Machine-learning estimates, not calculations

Within ML-estimated r²SCAN+rVV10, Fm$\bar{3}$m Pt(100)/Fddd RuAl$_2$(001) (remark: this method failed a lab check: work of separation) is found to have a work of separation of 4.5 J/m².
P6$_3$/mmc Ti$_3$Al(0001)/I4/mcm Ta$_5$Si$_3$(110) was studied in ML-estimated r²SCAN+rVV10, where its work of separation equals 4.4 J/m².
Within ML-estimated r²SCAN+rVV10, I4/mcm Mo$_2$B(211)/Immm V$_3$B$_4$(001) is found to have a work of separation of 5.2 J/m².
P6/mmm YSi$_2$(11$\bar{2}$0)/Pnma Ca$_2$Sn(100) was studied in ML-estimated r²SCAN+rVV10 (remark: this method failed a lab check: work of separation), where its work of separation equals 1 J/m².